# Surrogate-model predictions for materials that may not exist (not calculations)

Calculations on La4B3C6N7(110) (Pc, #7) with ML-r²SCAN yield an ionisation energy of 3.57 eV. Calculations on Nd2S4O11(001) (C2/c, #15) with ML-r²SCAN (remark: 4f levels left out) yield an ionisation energy of 6.78 eV. Calculations on BaZn2O3(100) (Pmmn, #59) with ML-r²SCAN yield an ionisation energy of 4.21 eV. With ML-r²SCAN, we obtain for RbNaSe2O7(310) (C2/c, #15) an ionisation energy of 7.75 eV. With ML-r²SCAN, we obtain for AgSb2O6(100) (C2/c, #15) an ionisation energy of 7.19 eV. Calculations on Rb2Se2O7(31-4) (C2/c, #15) with ML-r²SCAN yield an ionisation energy of 7.30 eV. Calculations on YCo7O12(0001) (R-3, #148) with ML-r2SCAN+U yield an ionisation energy of 4.60 eV. Calculations on CsKC4N6(001) (C2/c, #15) with ML-r²SCAN yield an ionisation energy of 6.11 eV. Calculations on Sr3Te2Se(102) (Pnma, #62) with ML-r2SCAN+rVV10 yield an ionisation energy of 4.49 eV. Calculations on the (100) surface of RbCuThTe3 (Cmcm) with ML-r2SCAN+rVV10 yield an ionisation energy of 4.54 eV. With ML-r²SCAN, we obtain for the (14-1) surface of AcCu8In7O16 (P2/m) an ionisation energy of 4.68 eV. Calculations on the (001) surface of YSi2N3 (Pnna) with ML-r²SCAN yield an ionisation energy of 4.39 eV. Calculations on the (11-20) surface of AgZnF6 (R-3) with ML-r²SCAN yield an ionisation energy of 9.07 eV. With ML-r2SCAN+rVV10, we obtain for the (312) surface of SrGa2Te4 (I4/m) an ionisation energy of 5.44 eV. Calculations on YSb3Se6(111) (P21/c, #14) with ML-r2SCAN+rVV10 yield an ionisation energy of 5.37 eV. Calculations on Sc2GeO4(001) (Fddd, #70) with ML-r²SCAN yield an ionisation energy of 5.56 eV. Calculations on FePb8Ga7O16(120) (C2/m, #12) with ML-r²SCAN yield an ionisation energy of 3.64 eV. Calculations on V5Cu5Bi6O29(11-1) (P-1, #2) with ML-r²SCAN yield an ionisation energy of 6.54 eV. With ML-r2SCAN+rVV10, we obtain for Cs5Sb2Br2(131) (Cmce, #64) an ionisation energy of 2.26 eV. Calculations on As2S3O12(001) (P21/c, #14) with ML-r2SCAN+rVV10 yield an ionisation energy of 8.85 eV. With ML-r2SCAN+rVV10, we obtain for the (110) surface of Hg3Nb2(SO4)F10 (Fdd2) an ionisation energy of 7.71 eV. Calculations on LuMgAsSe(100) (Pnma, #62) with ML-r2SCAN+rVV10 yield an ionisation energy of 5.05 eV. With ML-r2SCAN+rVV10, we obtain for the (11-26) surface of Fr2Li3P5PdSe10S2 (R3m) an ionisation energy of 4.93 eV. With ML-r²SCAN, we obtain for Sr3MgHfN4(101) (Pnna, #52) an ionisation energy of 2.34 eV.